Estimates, from a fitted model

# ML-estimated fundamental band gap [eV]; ML-estimated melting point [K]; ML-estimated total thermal conductivity [W/(m K)]; ML-estimated bulk modulus B [gigapascals]
monoclinic Ge1 Pb2 Se4 (P2₁/c): 1.24 914 0.50 27
Cs1 Dy1 Ge2 S4: 2.20 1146 0.8 27
Br4 I2 Pt1 Rb2: 1.53 724 0.52 15
Ga1 Na1 S4 Sn1: 2.78 967 1.6 23
Mg₀.₉₂In₂Cd₀.₀₈Se₄: 1.92 1257 2.5 37
Bi5 K1 Te8: 0.22 868 0.9 33
cubic In₀.₅₃Ga₀.₃₇Al₀.₀₇B₀.₀₃As (F4̄3m): 0.88 1163 4.2 69
GaAlSb2 (F-43m): 1.18 1035 19 57
Bi2 O9 Pr4: 2.79 1768 1.4 80
Cu3 Eu1 La4 O12: 1.28 1784 3.0 140
Cs2 F6 K1 La1: 9.28 1222 1.0 30
SbCl₂.₉₄Br₀.₀₆: 3.87 370 0.61 12
P4 Si3: 1.33 1386 12 69
Cd₀.₅₈Hg₀.₄₂Se: 0.76 1216 1.2 52
SrAg2GeSe4: 1.38 1119 0.51 41
Ca0.97Ba0.03CrF5: 4.35 1447 2.3 66
Ca2YAlTe5: 1.59 1377 0.9 35
Al3 K1: 0.88 947 13 38
Ba4ScSbO8: 3.97 2039 1.5 110
Ba3InS3.92Te0.08Cl: 3.37 1563 0.9 42
LiSiO0.36B5.64: 2.31 1960 16 140
SrSn₀.₇₅Ge₀.₂₅O₃: 4.16 1962 3.4 170
tetragonal Lu₀.₃₉VDy₀.₆₁O₄ (I4₁/amd): 3.64 2011 6.8 140
H1 K3 S1: 3.77 906 2.0 20